Output of a DFT surrogate

[ML-r2SCAN+rVV10] molybdenum disilicide (001) covered by titanium aluminide (101) (remark: this method failed a lab check): work of separation (WoS) = 3.67 J m-2
[ML-r2SCAN with HSE06 band edges] rhodium monoarsenide contact to InAlAs2(001) (remark: this method failed a lab check): ΦBn = 0.67 eV
[ML-DD-r2SCANH with spin-orbit coupling] Be5O4S [I-4m2]: predicted band gap Eg = 7.13 eV
[ML-r²SCAN] cubic tungsten [Pm-3n], dilute Bi dopant: solution enthalpy referenced to the pure solute element = 3.85 eV
[ML-r²SCAN] Zr [P6/mmm], dilute As solute: solution enthalpy referenced to the pure solute element = -1.54 eV
[an ML model of the study of adsorption in HSE06 (starting from r2SCAN's structures)] Tb2SiO [R-3m], (0001) surface: ΔE_H* (HSE06) = -0.87 eV
[ML-r2SCAN with hybrid band edges] indium phosphide channel with an a-Hf0.9B0.1O1.42As0.35 dielectric (remark: a learned potential made the glass; this method failed a lab check): conduction band offset of Hf0.9B0.1O1.42As0.35 with respect to InP = 2.07 eV
[ML-r2SCAN+U] SrCaCuF6 [C2/c], (100) surface: IP = 7.27 eV